Estimates, from a fitted model

For each compound: ML-estimated θ_D [K]; ML-estimated formation enthalpy [eV/atom]
Mn9Cu9Se16: 210 -0.53
As2MgNi2: 300 -0.43
Mn3IrSn: 330 -0.19
Sr4Co3O10: 400 -2.12
LaIr3Rh2: 290 -0.30
PrPdSb: 230 -1.18
LuPd4P2: 250 -0.87
BaCu3Ir4O12: 370 -1.12
Pd4Sn5: 230 -0.54
calcium triphosphide (CaP3): 370 -0.70
SiPbSe3: 170 -0.54
Im-3 Eu0.42Ni4Sb8.65Sn3.35: 250 -0.28
CaNbCuAs2: 280 -0.76
IrB3As3: 450 -0.20
HoAgIr4: 250 -0.32
SrIrGe: 210 -0.64
NaAl0.97Ga0.03Si: 370 -0.19
Br3C5MnO5Te: 170 -0.72
H5In3Pt: 220 -0.06
MnIrSi: 350 -0.58
Sr2Ca5Co6O18: 470 -2.11
Fe0.63Ni0.32Ru0.005Co0.045: 400 -0.03
CaYIn4: 230 -0.52
La6ZnAs15: 270 -0.99